At the ML-DD-RSH-CAM level, P vacancy in BaIn2P2 [P21/c] (remark: further charges may be stable) shows an acceptor ionization energy (0/−1) of 1.0 eV.

According to ML-r2SCAN and r2SCAN+rVV10, CaGaInSe$_{4}$ [P4/nbm, No. 125] has a static k value of 13.

At the ML-r2SCAN+D3 level, glassy Ga$_{20}$As$_{24}$S$_{56}$ (remark: a learned potential made the glass) shows a predicted E$_{g}$ excluding tail states of 1.9 eV.

According to ML-DFT-r2SCAN, the dilute limit of Zr doping in Rh [Fm$\bar{3}$m, No. 225] has a heat of solution with respect to the pure elemental solute of -2.3 eV.

At the ML-r2SCAN+rVV10 level, glassy 71GeO$_{2}$·29MgO (remark: a learned potential made the glass) shows an energy of formation ΔE$_{f}$ of -2.0 eV atom⁻¹.

According to ML-DFT-r2SCAN, La$_{3}$AlN$_{3}$ [P4/mmm, No. 123] has a heat of formation of -1.3 eV atom⁻¹.

At the ML-DFT-r2SCAN level, Mg6CdMnGa8Fe8O32 [P1] shows a modulus of rigidity of 78 GPa.

At the ML-DFT-HSE06 level, Ba$_{3}$SrZr$_{4}$O$_{12}$ [P4$_{2}$/nmc, No. 137] shows a predicted band gap of 4.8 eV.